According to ML-r²SCAN, Ga₆Mo₆Ni₆Rh₈Y in #65 has a bulk modulus K of 219 GPa.
At the ML-r2SCAN with HSE06 band edges level, a phosphorus-for-sulfur substitution in C₃Cs₃NaS₁₀Ta₂ in #2 (in the growth that favours it most) (remark: further charges may be stable) shows an E_form (EF at midgap) of 2.3 eV.